Estimated by a model fitted to DFT

Compound & Functional & Remark & Work of separation [J/m²] \\
\hline
In(101) (I4/mmm) covered by W₂B(101) (I4/mcm) & ML-estimated r2SCAN+rVV10 & - & 2.84 \\
P-62m Pd2Si(0001) on P-3m1 Hf2N2S(0001) & ML-estimated r2SCAN+rVV10 & this method failed a lab check: work of separation & 1.81 \\
Ni(110) (Fm-3m) covered by IrO₂(100) (P4₂/mnm) & ML-estimated r2SCAN+rVV10 & - & 3.09 \\
P21/m Ir4Si5(001) on Imma Zn2SnO4(101) [spinel (111)] & ML-estimated r2SCAN+rVV10 & this method failed a lab check: work of separation & 2.26 \\
P-3m1 MgI2(0001) on R-3m KNdS2(0001) & ML-estimated r2SCAN+rVV10 & - & 0.19 \\
BeO₂H₂(001) (P2₁2₁2₁) covered by Mo(110) (Im-3m) & ML-estimated r2SCAN+rVV10 & this method failed a lab check: work of separation & 0.8 \\
R-3m As(0001) on F-43m BN(110) & ML-estimated r2SCAN+rVV10 & this method failed a lab check: work of separation & 0.3 \\
NbN(100) (Fm-3m) covered by ZrTe₃(001) (P2₁/m) & ML-estimated r2SCAN+rVV10 & - & 1.03 \\
Zr₃Te(110) (I-4) covered by Zr₅Si₃(10-10) (P6₃/mcm) & ML-estimated r2SCAN+rVV10 & - & 3.72 \\
CrB₄(101) (Pnnm) covered by Al(100) (Fm-3m) & ML-estimated r2SCAN+rVV10 & - & 2.65 \\
GaN(11-20) (P6₃mc) covered by Hf(10-10) (P6₃/mmc) & ML-estimated r2SCAN+rVV10 & this method failed a lab check: work of separation & 3.29 \\
CdTe(110) (F-43m) covered by Ir(111) (Fm-3m) & ML-estimated r2SCAN+rVV10 & this method failed a lab check: work of separation & 1.51 \\